{"formula": "Cu2CdSiTe2S2", "sg": "C2", "xc": "ML-r2SCAN", "highest phonon frequency [cm-1]": 473}
{"formula": "DyCoGe", "sg": "P4/nmm", "xc": "ML-r2SCAN", "resistivity times mean free path [×10⁻¹⁶ Ω m²]": 37}
{"formula": "BiSO4F", "sg": "C2/m", "xc": "ML-r2SCAN", "highest phonon frequency [cm-1]": 1253}
{"formula": "ordered Mg2.5Zn0.5N2", "sg": "#59", "xc": "ML-r²SCAN shifted to the HSE06 gap", "efficiency of an ideal solar cell 0.5 μm thick by direct absorption [%]": 17}
{"formula": "Hf6RuRh", "sg": "#139", "xc": "ML-r2SCAN", "elastic constant (C66) [GPa]": 72}
{"formula": "NaYS2 (sodium yttrium sulfide)", "sg": "#166", "case": "interstitial H atom (H(i)), growth conditions giving the lowest defect formation energy", "xc": "ML-r²SCAN+rVV10 with HSE06 band edges", "remark": "further charges may be stable", "formation energy with Fermi level at valence band top (charge -1) [eV]": 4.2}
{"formula": "CaSc6Zn7Co3Ge", "sg": "R-3m", "xc": "ML-r2SCAN", "width of hyperbolic range [eV]": 0.00}
{"formula": "Pd2CaRh4Se3", "sg": "P-4m2", "xc": "ML-r2SCAN", "colour CIELAB (L*)": 77}
{"formula": "KAg3S2", "sg": "#12", "xc": "ML-r2SCAN", "hole Frohlich coupling": 2.2}
{"formula": "CsGdF4", "sg": "#2", "xc": "ML-r²SCAN with spin–orbit coupling", "valence spin splitting coefficient α [eV Å]": 0.000}
{"formula": "Al4In27W2", "sg": "#191", "xc": "ML-r²SCAN+rVV10", "cohesive energy [eV/atom]": 3.0}
{"formula": "Ba3Al4Si4", "sg": "#71", "xc": "ML-r2SCAN", "elastic constant (C12) [GPa]": 31}
{"formula": "SrCN2 (strontium cyanamide)", "sg": "#62", "xc": "ML-r²SCAN shifted to the HSE06 gap with spin–orbit coupling", "predicted onset above band gap [eV]": 0.76}
{"formula": "Cs2UO2(NO3)4", "sg": "P21/c", "xc": "ML-r²SCAN+rVV10", "distance to the next conduction band [eV]": 0.0}
{"formula": "LiLa2NbO6", "sg": "#9", "xc": "ML-HSE06", "birefringence": 0.05}
{"formula": "CdHCl", "sg": "#129", "case": "at T = 300 K", "xc": "ML-r2SCAN", "median free path (heat carriers) [nm]": 9}